Predictions of a model fitted to DFT for real and hypothetical materials (not simulated directly).

When Mg2Pd8Sb (space group C2/m) is calculated with ML-r²SCAN, the hyperbolic spectral bandwidth Δ(ħω) is 0.00 eV.
We ran ML-r²SCAN on CuPd9V2 (space group P4/mmm) and found that its hyperbolic spectral bandwidth Δ(ħω) is 0.00 eV.
When TaNi3Mo4 (space group Immm) is calculated with ML-r²SCAN, the hyperbolic spectral bandwidth Δ(ħω) is 0.00 eV.
When Ga2Zn5Y (space group Immm) is calculated with ML-r²SCAN, the hyperbolic spectral bandwidth Δ(ħω) is 0.00 eV.
We ran ML-r²SCAN on Y5S7 (space group C2/m) and found that its hyperbolic spectral bandwidth Δ(ħω) is 0.60 eV.
We ran ML-r²SCAN on SnPt6Ca2As (space group R-3m) and found that its hyperbolic spectral bandwidth Δ(ħω) is 0.00 eV.
We ran ML-r²SCAN on Hf5Pt2La4 (space group P2/m) and found that its hyperbolic spectral bandwidth Δ(ħω) is 0.00 eV.
We ran ML-r²SCAN on RhPtPd5Bi5Sr2 (space group Pmma) and found that its hyperbolic spectral bandwidth Δ(ħω) is 0.00 eV.
When Zn4PtMg2 (space group I4/mmm) is calculated with ML-r²SCAN, the hyperbolic spectral bandwidth Δ(ħω) is 0.00 eV.
When La2Ga6Ge (space group R-3m) is calculated with ML-r²SCAN, the hyperbolic spectral bandwidth Δ(ħω) is 0.00 eV.
When Ba5Si2Ge2Pt2C (space group I-4m2) is calculated with ML-r²SCAN, the hyperbolic spectral bandwidth Δ(ħω) is 0.12 eV.
We ran ML-r²SCAN on YC (space group Cmc21) and found that its hyperbolic spectral bandwidth Δ(ħω) is 0.00 eV.
We ran ML-r²SCAN on Ga2In3La (space group P6/mmm) and found that its hyperbolic spectral bandwidth Δ(ħω) is 0.00 eV.
We ran ML-r²SCAN on CrZrAs2 (space group P-3m1) and found that its hyperbolic spectral bandwidth Δ(ħω) is 0.00 eV.
When W3Rh12Ni9Cr8V (space group P4/mmm) is calculated with ML-r²SCAN, the hyperbolic spectral bandwidth Δ(ħω) is 0.00 eV.
We ran ML-r²SCAN on Rh5LaP3 (space group Cmcm) and found that its hyperbolic spectral bandwidth Δ(ħω) is 0.00 eV.